| compound | symmetry | case | functional | remark | result |
|---|---|---|---|---|---|
| AuCu7Al6 | R-3m | Vac_Cu (q = 0), Cu-rich | ML-r2SCAN meta-GGA | - | E_form 0.1 eV |
| Ba4Al5 | R3m | - | ML-r2SCAN+rVV10 | - | incompressibility 28 GPa |
| zinc aluminate (111) [Fd-3m] on top of titanium dioxide (100) [P4_2/mnm] | - | - | ML-r2SCAN+rVV10 with HSE06 band edges | - | VBO (ZnAl2O4 − TiO2) 0.6 eV |
| In0.3125Ga0.6875Sb/AlAs0.25Sb0.75 heterostructure grown on InP(110) | - | - | ML-HSE06 with spin–orbit coupling | this method failed a lab check | VBO (In0.3125Ga0.6875Sb − AlAs0.25Sb0.75) 0.8 eV |
| Cu2CdGeTe2S2 | C2 | (40-3) surface plane | ML-r2SCAN+rVV10 | - | valence band maximum below the vacuum level 5.2 eV |
| Mg3AsN | C2/m | - | ML-r2SCAN+rVV10 | - | estimated electronic band gap 1.7 eV |
| TlMgF3 | Fd-3m | (211) surface plane, from the bulk band edges | ML-HSE06 hybrid DFT | - | valence band maximum below the vacuum level 7.3 eV |
| Ta-Si-Ti-O glass (cation ratio Ta:Si:Ti = 64:23:13) | - | - | ML-r2SCAN+rVV10 | a learned potential made the glass | dens. 5.9 g/cc |